Surrogate-model predictions

Within ML-estimated HSE06, an interstitial Co atom paired with an interstitial Be atom in diamond cubic elemental silicon is found to have a binding energy (positive if they attract) (Be_i(0) + Co_i(+1) → Be_i–Co_i(+1)) of 0.59 eV.
Within estimated HSE06, an interstitial Cr atom paired with a B dopant on a Si site in 4H-carborundum is found to have a binding energy (positive if they attract) (Fermi level at the valence band's top) of 2.03 eV.
Within estimated HSE06, Be on Mo's site next to interstitial Cl in 2H-MoS2 (space group P63/mmc) is found to have a binding energy (positive if they attract) (Be_Mo(-2) + Cl_i(0) → Be_Mo–Cl_i(-2)) of 1.96 eV.
An interstitial H atom paired with a Cd dopant on a Hf site in ferroelectric orthorhombic hafnium(IV) oxide was studied in ML-estimated HSE06, where its binding energy (positive if they attract) (Cd_Hf(+1) + H_i(+1) → Cd_Hf–H_i(+2)) equals 0.27 eV.
Within ML-predicted HSE06, an O monovacancy paired with a Mn dopant on an Al site in α-aluminum(III) oxide is found to have a binding energy (positive if they attract) (Mn_Al(-1) + v_O(+1) → Mn_Al–v_O(0)) of 1.58 eV.
An interstitial Ni atom paired with an interstitial Mn atom in baddeleyite (zirconium(IV) oxide) was studied in ML-HSE06, where its binding energy (positive if they attract) (Fermi level at the conduction band's bottom) equals 0.3 eV.
Within ML-estimated HSE06, an In dopant on an Al site paired with a Ca dopant on an Al site in wurtzite aluminium nitride (space group P63mc) is found to have a binding energy (positive if they attract) (Ca_Al(0) + In_Al(0) → Ca_Al–In_Al(0)) of -0.05 eV.
An interstitial H atom paired with a Be dopant on a Si site in β-trisilicon tetranitride was studied in surrogate HSE06, where its binding energy (positive if they attract) (Be_Si(-2) + H_i(-1) → Be_Si–H_i(-3)) equals -0.92 eV.
Cu on Zn's site next to interstitial Cu in wurtzite ZnO (space group P63mc) was studied in ML-predicted HSE06, where its binding energy (positive if they attract) (Cu_Zn(0) + Cu_i(+1) → Cu_Zn–Cu_i(+1)) equals 0.41 eV.
A Ge dopant on an In site paired with a Be dopant on an In site in bixbyite diindium trioxide was studied in ML-HSE06, where its binding energy (positive if they attract) (Fermi level at the conduction band's bottom) equals 0.44 eV.
A S dopant on an O site paired with a N dopant on an O site in α-quartz germanium(IV) oxide (space group P3121) was studied in ML-predicted HSE06, where its binding energy (positive if they attract) (N_O(+1) + S_O(+2) → N_O–S_O(+3)) equals 1.27 eV.
A Na dopant on a Mg site paired with a Ge dopant on a Mg site in rock-salt magnesium monoxide was studied in ML-predicted HSE06, where its binding energy (positive if they attract) (Ge_Mg(+2) + Na_Mg(-1) → Ge_Mg–Na_Mg(+1)) equals 0.97 eV.